Estimated by a model fitted to DFT

HgF2(110) (Fm-3m)/ZnSe(100) (F-43m) interface by ML-r²SCAN+rVV10 => work of separation 1.3 J/m²
YB12(100) (Fm-3m)/ZnO(10-10) (P6_3mc) interface by ML-r²SCAN+rVV10 (remark: this method failed a lab check: work of separation) => work of separation 2.32 J/m²
Fm-3m YH2(111) on P-6m2 MoP(10-11) by ML-r²SCAN+rVV10 => work of separation 2.49 J/m²
TaP(101) (I4_1md)/MoSi2(001) (I4/mmm) interface by ML-r²SCAN+rVV10 => work of separation 2.93 J/m²
Sn(100)/TiO2-terminated BaTiO3(001) (cubic perovskite structure) by ML-r²SCAN+rVV10 (remark: this method failed a lab check: a work of adhesion's change between two substrates) => work of separation 0.75 J/m²
Fm-3m Co2MnSi(110) on R-3 TiNb3O6(10-11) by ML-r²SCAN+rVV10 (remark: this method failed a lab check: work of separation) => work of separation 1.41 J/m²
TiAl(001) (P4/mmm)/YbSi2(11-20) (P6/mmm) interface by ML-r²SCAN+rVV10 => work of separation 3.16 J/m²
Ti2N(210) (P4_2/mnm)/NbRu(111) (P4/mmm) interface by ML-r²SCAN+rVV10 => work of separation 4.35 J/m²
ZnAl2O4(110) (Fd-3m)/AlP(110) (F-43m) interface by ML-r²SCAN+rVV10 => work of separation 1.8 J/m²
NbAu2(10-10) (P6/mmm)/NiSi(111) (Pnma) interface by ML-r²SCAN+rVV10 => work of separation 4.07 J/m²
YAg(110) (Pm-3m)/PrMg2(110) (Fd-3m) interface by ML-r²SCAN+rVV10 => work of separation 1.98 J/m²
YSi2(11-20) (P6/mmm)/InSe(0001) (R3m) interface by ML-r²SCAN+rVV10 (remark: this method failed a lab check: work of separation) => work of separation 0.55 J/m²